All results below come from a machine-learned surrogate that estimates what the named method would give; none is a calculation or measurement. Some random noise has been added.

With ML-predicted DFT (r2SCAN), the work of separation (relaxed, with the impurity staying on whichever surface gives the lower energy) for Zr-terminated ZrB2(0001) covered first with 0.42 ML of carbon and then with Cu(111) (remark: not checked against measurements) is about 3.28 J/m2.
This section concerns the Mo(110)/KCl(001) interface with a sheet density of 1.2e15 silicon atoms per cm² (remark: this method failed a lab check: a work of adhesion's change between two substrates), whose relaxed work of adhesion in ML-predicted r2SCAN+rVV10 is 0.50 J/m2.
If you need the work of separation for the interface between TiN(001) and B-terminated Ta2B(001) containing hydrogen at 0.41 monolayer coverage (remark: not checked against measurements), ML-predicted DFT (r2SCAN) gives about 0.98 J/m2.
For Cu(111) deposited over sulfur at a coverage of 0.33 ML on MgGa2O4(001) (remark: not checked against measurements), the interfacial work of separation (both surfaces relaxed, impurity retained by the one that binds it more strongly) at the ML-predicted DFT (r2SCAN) level of theory is 0.1 J/m2.
When Nb(110) in contact with SrO-terminated SrTiO3(001) across an interface containing 1/2 ML of sulfur (remark: not checked against measurements) is treated with ML-predicted DFT (r2SCAN), the work of separation (relaxed separated slabs minus the joined interface, per unit area, with the impurity on its preferred side) is 0.5 J/m2.
Q: What is the ML-predicted DFT (r2SCAN) relaxed separation work (lower of the values for leaving the impurity on the film or on the substrate) for Sb(0001) on Hf-terminated HfB2(0001) with 13.7 atoms/nm² of nitrogen between them (remark: not checked against measurements)? A: 0.2 J/m2.
At the ML-predicted r2SCAN+rVV10 level, the relaxed work of separation for the Bi(0001)/rutile-structured SiO2(110) interface after the addition of silicon at 1.57 monolayer coverage (remark: this method failed a lab check: a work of adhesion's change between two substrates) is 0.52 J/m2.
For Ru(0001) bonded to Ta2O5(100) with a sheet density of 6.2e14 fluorine atoms per cm² in between (remark: not checked against measurements), we find the ML-predicted DFT (r2SCAN) relaxed work of adhesion to be 0.85 J/m2.
Here the relaxed separation energy per unit area for an interface holding 4.1 atoms/nm² of silicon between Pb(111) and Al-terminated Ti2AlC(0001) (remark: not checked against measurements) is given by ML-predicted DFT (r2SCAN) as 0.6 J/m2.
Property: relaxed work of separation (impurity left on the energetically preferred surface); system: Co(0001)/ScPO4(100) with 0.14 ML of hydrogen between film and substrate (remark: not checked against measurements); ML-predicted DFT (r2SCAN) value: 0.6 J/m2.
If you need the relaxed work of adhesion for the Ni(001)/LiTaO3(11-20) boundary decorated with fluorine at 0.50 monolayer coverage (remark: not checked against measurements), ML-predicted DFT (r2SCAN) gives 1.34 J/m2.
Here the relaxed work of separation (impurity left on the energetically preferred surface) for Mg(0001) bonded to Ti-terminated Ti2AlN(0001) with aluminum at 11.1 atoms per nm² in between (remark: this method has passed no lab check, and failed one on pairs that react) is given by ML-predicted r2SCAN+rVV10 as 1.8 J/m2.
Applied to Au(001) in contact with PtCoO2(01-12) across an interface containing 0.20 ML of sulfur (remark: not checked against measurements), ML-predicted DFT (r2SCAN) gives the relaxed work of separation (cost per unit area of detaching the film, with the impurity on the more favourable face) as 1.1 J/m2.
The entry for a film of Cd(0001) on HfC(001) with 2.8e14 aluminum atoms per square centimetre at the interface (remark: not checked against measurements) records the ML-predicted DFT (r2SCAN) relaxed film-substrate work of separation as 1.5 J/m2.
The ML-predicted r2SCAN+rVV10 value of the relaxed separation work (lower of the values for leaving the impurity on the film or on the substrate) for Ir(111) on La2O3(0001) with 0.44 ML of fluorine between them (remark: this method failed a lab check: a work of adhesion's change between two substrates) is 2.2 J/m2.
For a system consisting of Na(110) on baddeleyite-structured ZrO2(111) with 11.1 atoms/nm² of nitrogen between them (remark: this method failed a lab check: a work of adhesion's change between two substrates), the ML-predicted r2SCAN+rVV10 relaxed separation work is about 0.4 J/m2.
